Estimates, from a fitted model

For each compound: ML-estimated forbidden gap [eV]; ML-estimated thermal conductivity [W/m·K]; ML-estimated enthalpy of formation ΔH_f [eV/atom]; ML-estimated bulk modulus [GPa]
Ba4Si3Bi2Br2O12, 3.71 1.13 -2.76 58
Be2GeSiAs4, 1.46 29.6 -0.24 82
La2V1.85P0.15IO9, 3.46 2.01 -2.86 85
Li2RuSeO6 (R3, no. 146), 2.01 2.92 -1.46 69
Dy0.59VBi0.41O4 (I4_1/amd, no. 141), 2.75 3.02 -2.66 122
Cu5B6TeS6, 1.98 4.49 -0.29 89
YV2FeO8, 1.96 3.23 -2.61 103
Cs0.05K0.95I, 5.97 1.87 -1.70 11.9
Li6Mo10O33, 3.52 3.21 -2.07 40.4
Ag2MoS4 (I-42m, no. 121), 1.78 1.40 -0.35 19.3
CuH6C8N4Cl2F2, 2.70 2.31 -0.21 13.1
TlGaSnSe4, 1.72 0.61 -0.55 22.7
InAs0.94P0.06, 0.44 11.9 -0.30 59
SrP2Cl12, 4.48 0.81 -1.20 11.6
CuGa0.7In0.3Se2, 1.40 3.32 -0.55 63
KEuO2, 3.50 4.19 -2.79 81